According to ML-r2SCAN+rVV10, Fm-3m VH2(111) on I-42d CuBSe2(101), fit 2 (remark: this method failed a lab check) has a work of separation of 0.99 J/m².
At the ML-r2SCAN+rVV10 level, the hexagonal NbN(10-11)/hexagonal ZnO(11-20) interface, lattice match 2 (remark: this method failed a lab check) shows a work of separation of 3.03 J/m².
At the ML-r2SCAN+rVV10 level, the cubic BaZrO3(110)/hexagonal WSe2(0001) interface (remark: this method failed a lab check) shows a work of separation of 0.35 J/m².
At the ML-r2SCAN+rVV10 level, Pm-3m Ti3AlC(100) on P42/n Nb3Si(120) (remark: this method failed a lab check) shows a work of separation of 4.11 J/m².
According to ML-r2SCAN+rVV10, the cubic ScPd3(111)/tetragonal HfO2(100) interface (remark: this method failed a lab check) has a work of separation of 1.87 J/m².
At the ML-r2SCAN+rVV10 level, Fm-3m MgO(100) on Fd-3m La2Zr2O7(110) (remark: this method failed a lab check) shows a work of separation of 0.73 J/m².
At the ML-r2SCAN+rVV10 level, the cubic CoSi2(111)/RbB(111) [Fd-3m] interface (remark: this method failed a lab check) shows a work of separation of 0.87 J/m².
According to ML-r2SCAN+rVV10, the hexagonal Ni3N(10-11)/hexagonal BN(0001) interface (remark: this method failed a lab check) has a work of separation of 0.72 J/m².
According to ML-r2SCAN+rVV10, the rhombohedral Ti8C5(0001)/orthorhombic FeAl3Si2(110) interface, lattice match 2 (remark: this method failed a lab check) has a work of separation of 3.94 J/m².
At the ML-r2SCAN+rVV10 level, R-3m Al4C3(0001) on R-3m Ba3V2O8(01-12) (remark: this method failed a lab check) shows a work of separation of 0.74 J/m².
At the ML-r2SCAN+rVV10 level, the cubic TbHg(110)/cubic K2PtCl6(111) interface (remark: this method failed a lab check) shows a work of separation of 1.69 J/m².
At the ML-r2SCAN+rVV10 level, the trigonal ZrTe2(0001)/hexagonal Mg(0001) interface (remark: this method failed a lab check) shows a work of separation of 0.64 J/m².
At the ML-r2SCAN+rVV10 level, the W(100) [Im-3m]/cubic ThNiSn(100) interface (remark: this method failed a lab check) shows a work of separation of 3.87 J/m².
At the ML-r2SCAN+rVV10 level, R-3m Ge4As2Te7(0001) on P-3m1 La2O2S(0001) (remark: this method failed a lab check) shows a work of separation of 0.35 J/m².
According to ML-r2SCAN+rVV10, I41/amd YSi2(001) on I41/amd ThSiO4(110) (remark: this method failed a lab check) has a work of separation of 0.75 J/m².
At the ML-r2SCAN+rVV10 level, the cubic Pb(100)/orthorhombic Sr2GeSe4(100) interface (remark: this method failed a lab check) shows a work of separation of 0.41 J/m².
At the ML-r2SCAN+rVV10 level, P63/mmc Mo2GaC(0001) on P42/nmc TiO2(001) (remark: this method failed a lab check) shows a work of separation of 2.34 J/m².
At the ML-r2SCAN+rVV10 level, the monoclinic Ba3P14(011)/tetragonal Bi2MgO6(101) interface (remark: this method failed a lab check) shows a work of separation of 2.24 J/m².
According to ML-r2SCAN+rVV10, the cubic La(111)/tetragonal Bi2MgO6(110) interface (remark: this method failed a lab check) has a work of separation of 6.46 J/m².
According to ML-r2SCAN+rVV10, the cubic Co(111)/cubic ZrCoBi(100) interface (remark: this method failed a lab check) has a work of separation of 3.03 J/m².
According to ML-r2SCAN+rVV10, the cubic InSb(110)/monoclinic BaO2H2(001) interface (remark: this method failed a lab check) has a work of separation of 0.39 J/m².
According to ML-r2SCAN+rVV10, the rhombohedral TlBiS2(10-14)/trigonal CaMg2N2(0001) interface (remark: this method failed a lab check) has a work of separation of 0.83 J/m².
At the ML-r2SCAN+rVV10 level, the cubic Co(110)/SiC(100) [F-43m] interface (remark: this method failed a lab check) shows a work of separation of 4.58 J/m².
According to ML-r2SCAN+rVV10, P63/m Si3N4(0001) on P42/mnm MgF2(110) (remark: this method failed a lab check) has a work of separation of 1.45 J/m².